manganese telluride (MnTe2) in C2/m
functional: ML-r2SCAN+D4
net magnetization: 0.51 T

intermetallic Hf2ZnGa3 in Cm
functional: ML-r²SCAN
elastic stiffness C44: 88 GPa

hexagonal LaSeF(10-12) with a tetragonal Ba2Nb5O9(001) overlayer
functional: ML-r2SCAN+rVV10
closest atomic contact across the interface: 2.2 Å

intermetallic La2IrAl10 in P31m
functional: ML-r²SCAN
smallest principal value of unscreened ħω_p: 2.6 eV

copper ruthenium iridium germanide (Cu3RuIr2Ge3) in P4/mmm
functional: ML-r²SCAN
ρ × λ (worst axis): 21 ×10⁻¹⁶ Ω m²

holmium gallium sulfide (Ho3GaS6) in Cmc21
functional: ML-r²SCAN
max. longitudinal piezo coefficient e: 0.1 C m⁻²

titanium manganese phosphide (TiMnP) in P-62m
functional: ML-r²SCAN
energy of cohesion: 4.8 eV/atom

cesium praseodymium molybdenum oxide (CsPrMo2O8) in P2/c
functional: ML-r²SCAN
ΔE to next CB: 0.0 eV